AgMg(110) bonded to YF$_{3}$(001) (β-YF3 structure); ML-r2SCAN+rVV10 (remark: this method failed a lab check); work of separation: 0.86 J/m²
Pd(111) bonded to MgO(001) (rock salt structure); ML-r2SCAN+rVV10 (remark: this method failed a lab check); work of separation: 1.03 J/m²
TiAl(101) bonded to WB(110) (α-MoB structure); ML-r2SCAN+rVV10 (remark: this method failed a lab check); work of separation: 3.95 J/m²
Na(110) bonded to Sr-terminated SrMoO$_{3}$(001) (cubic perovskite structure); ML-r2SCAN+rVV10 (remark: this method failed a lab check); work of separation: 0.59 J/m²
Cu$_{3}$Au(111) bonded to MoN(0001) (δ-MoN structure); ML-r2SCAN+rVV10 (remark: this method failed a lab check); work of separation: 2.39 J/m²
Ru(0001) on WB(112) (α-MoB structure); ML-r2SCAN+rVV10 (remark: this method failed a lab check); work of separation: 4.99 J/m²
Ba(110) bonded to YAlO$_{3}$(001) (orthorhombic perovskite structure); ML-r2SCAN+rVV10 (remark: this method failed a lab check); work of separation: 1.15 J/m²
Cu(001) bonded to SiO$_{2}$(001) (α-cristobalite structure); ML-r2SCAN+rVV10 (remark: this method failed a lab check); work of separation: 1.67 J/m²